Estimated by a model fitted to DFT

Within ML-estimated r2SCAN+rVV10, titanium disilicide (010) [Cmcm] with a PaIr3 (110) [Pm-3m] overlayer is found to have an interfacial work of separation of 4.84 J/m2.